At the ML-r²SCAN with HSE06 band edges level, TaV2 on top of Ga2AsSb(001) (remark: this method failed a lab check) shows a Schottky barrier Φ_n of 0.16 eV.
At the ML-r2SCAN meta-GGA level, a tetragonal CaPt3Sb(101) slab (space group P4/nmm, #129) shows a vacuum work function of 4.16 eV.
At the ML-r2SCAN meta-GGA level, NaLi4Ag3F8 (space group Pnnm) shows an electron effective mass of 0.66 m_0.
According to ML-r²SCANh, ZnP4 (space group P41212) (remark: without LO-TO splitting) has a top zone-centre optical mode of 491 cm⁻¹.
According to ML-r2SCAN meta-GGA, a monoclinic PtCuZn4(20-1) slab (space group C2/m, #12) has a specific surface energy of 1.17 J/m2.
At the ML-r²SCAN+rVV10 with HSE06 band edges level, the Mo_V defect in orthorhombic vanadium pentoxide (V2O5) (space group Pnma, #62) (remark: further charges may be stable) shows an E(+/0) - E_VBM of 2.71 eV.
According to ML-r2SCAN meta-GGA, EuGdHf2O7 (space group Pc) has an estimated band gap E_g of 0.55 eV.
At the ML-HSE06 hybrid DFT level, CoS4 (space group Im-3m) shows an estimated band gap E_g of 0.00 eV.
At the ML-r²SCAN+U level, monoclinic BeMnGe2O6 (space group C2/c, #15) (remark: without LO-TO splitting) shows a top zone-centre optical mode of 918 cm⁻¹.
At the ML-r2SCAN meta-GGA level, the (111) surface of GdIr (space group Cmcm) shows a vacuum work function of 3.79 eV.
According to ML-r²SCAN+rVV10, L12 VRh3(110)/half-Heusler NbFeSb(110) (remark: this method failed a lab check) has a work of separation (WoS) of 4.40 J/m2.
According to ML-r2SCAN meta-GGA, amorphous Co65B16Ta19 (remark: a learned potential made the glass; the modulus is about 15% above a fully relaxed glass's) has a modulus of elasticity in tension of 189 GPa.